README: all listed values are machine-learned estimates of what the stated method would give and should not be cited as calculations or measurements. Some random noise has been added.

Going by ML-predicted r2SCAN, the segregation energy per atom (most stable interface position minus a position inside the semiconductor) for H at an interstitial site placed at the Zr5Ge3-on-SiGe(110) interface (remark: an idealized interface) should be -0.9 eV.
Estimated sequential binding energy (energy with which the preformed neutral cluster holds one further neutral interstitial) for a vacancy with three As on neighbouring lattice sites in Ge with W at an interstitial site attached (ML-predicted HSE06): 2.61 eV.
We consider LiF(001) coated with Al(001), with a sheet density of 1.3e15 S atoms per cm² at the boundary (remark: this method failed a lab check: a work of adhesion's change between two substrates), for which the ML-predicted r2SCAN+rVV10 film-substrate work of separation (including relaxation, with the impurity remaining on the surface where it is more stable) is 0.4 J/m2.
Estimated binding energy (neutral defects, positive = bound) for Ba at a substitutional site next to a Sc interstitial defect (Ba_Si–Sc_i) in Si (ML-predicted HSE06): 2.6 eV.
For the Fe_i defect where Ti2AlN meets Si(110) (remark: an idealized interface), we find the ML-predicted r2SCAN interfacial dopant segregation energy to be about -2.98 eV.
Turning to a defect pair of a B interstitial and Cd at a substitutional site in Ge, the ML-predicted HSE06 complex binding energy (neutral defects, > 0 is attractive) amounts to 1.2 eV.
Method: ML-predicted r2SCAN; property: work of separation (relaxed, with the impurity staying on whichever surface gives the lower energy); structure: a layer of Al(111) on a substrate of TaB(101) with N at an areal density of 4.2 nm^-2 sandwiched between them (remark: not checked against measurements); value: 2.67 J/m2.
Question: For a vacancy decorated with one Bi and one Zn on adjacent substitutional sites in diamond-cubic Ge, what is the total association energy (energy released when the vacancy and all dopants come together, all species neutral) in ML-predicted HSE06? Answer: 3.0 eV.
In the ML-predicted HSE06 description of a nearest-neighbor Sr(Hf)–F(O) pair in hafnon (HfSiO4), the binding energy (neutral pair from neutral constituents, positive = bound) is 6.6 eV.
The short answer is that the ML-predicted HSE06 association energy (neutral pair from neutral constituents, positive means attraction) for the P_O–Cl_i pair in rutile (titania) is 2.94 eV.
In this work, the film-substrate work of separation (including relaxation, with the impurity remaining on the surface where it is more stable) for the Ir(111)-on-tetragonal zirconia-structured ZrO2(101) interface carrying 4.4 atoms/nm² of B (remark: this method failed a lab check: a work of adhesion's change between two substrates) at the ML-predicted r2SCAN+rVV10 level is 2.2 J/m2.
We consider substitutional Sn on the Si site at the IrSi (MnP type)/Si(110) interface (remark: an idealized interface), for which the ML-predicted r2SCAN dopant segregation energy (best interface site relative to the semiconductor interior, negative if the interface is preferred) is -0.9 eV.
The value we adopt for the ML-predicted r2SCAN solute segregation energy (energy with the dopant at its preferred interface site less that with it in the semiconductor) of Mg substituting for Si at the plane of contact between NbGe2 (CrSi2 type) and Si(110) (remark: an idealized interface) is -2.94 eV.
